Surrogate-model predictions

HgIn(10-14) with an yttrium diboride (10-11) overlayer by surrogate r²SCAN+rVV10 → ideal work of separation (W_sep) 1.9 J m-2
Fm-3m LaSe(100) on P-3m1 BaMg2As2(10-11) by surrogate r²SCAN+rVV10 (remark: this method failed a lab check: work of separation) → ideal work of separation (W_sep) 1 J m-2
Fm-3m Co2MnSi(111) on I4/mmm Ca4Bi2O(001) by surrogate r²SCAN+rVV10 (remark: this method failed a lab check: work of separation) → ideal work of separation (W_sep) 1.6 J m-2
titanium ditelluride (0001) with a niobium tetratelluride (100) overlayer by surrogate r²SCAN+rVV10 → ideal work of separation (W_sep) 0.3 J m-2